Estimates, from a fitted model

Columns: ML-estimated heat of formation [eV/atom]; ML-estimated Debye temperature [K]; ML-estimated bulk modulus B [GPa]; ML-estimated heat conductivity [W/(m K)]; ML-estimated volume per atom [Å^3]
Sn8K2O17: -2.0, 431, 139, 5.6, 13.43
Li(NH3)Cl: -0.9, 373, 18.6, 1.86, 11.33
CeGa: -0.65, 233, 57, 5.1, 26.1
Cr1.06Al0.94O3: -2.9, 812, 236, 8.3, 9.07
FeClF: -1.8, 290, 43.5, 2.77, 16.95
S2Cl: -0.17, 170, 8.7, 2.13, 26.8
K2CdCl4: -1.9, 197, 18.8, 1.17, 28.9
Zr3Ti: -0.05, 276, 90, 17.1, 21.9
SiO: -2.1, 518, 39.4, 15.9, 15.57
NaSn0.06Pb0.94: -0.25, 134, 21.6, 6.5, 29.8
Ga2Mg3Sr3N6: -0.9, 469, 102, 3.21, 14.30
Sn0.9956Se0.06Te0.94: -0.31, 199, 38.3, 2.26, 31.5
HfNF [R-3m]: -2.8, 414, 178, 6.6, 12.28
SmLi3S3: -1.9, 384, 47.5, 2.27, 18.64
Cd2MgTe3: -0.68, 165, 39.5, 1.96, 33.2
Zn3LaBr9: -1.4, 146, 17.6, 0.57, 30.9
TaPt: -0.65, 302, 263, 38.0, 16.00
ErSi4Al8: -0.15, 433, 83, 26.2, 18.00
Y3Na5F14: -3.8, 407, 60, 2.71, 12.94
YPd: -0.9, 244, 92, 47.6, 21.6
Ga2BeO4: -2.5, 670, 210, 13.2, 9.24
Be2PtO4: -2.0, 573, 219, 17.2, 9.07
Yb3HO4: -3.0, 371, 116, 2.66, 12.37
NbVO4: -2.8, 536, 181, 3.41, 11.00
HMnS4 [I41/a, No. 88]: -0.41, 277, 29.5, 2.37, 19.21
V3KO8: -2.4, 380, 53, 2.21, 13.60
Ti2HfO6: -3.4, 559, 177, 3.40, 11.03
Co2Zn2K2Se3O12: -1.4, 319, 43.5, 1.61, 14.28
Au2Zn3S6: -0.51, 232, 52, 2.04, 20.5
Ga2Eu4O9: -3.1, 374, 129, 4.46, 14.36
La1.9Sr0.1NiO4.13: -3.0, 397, 135, 2.54, 13.44
MnTaGe: -0.35, 366, 183, 5.7, 14.69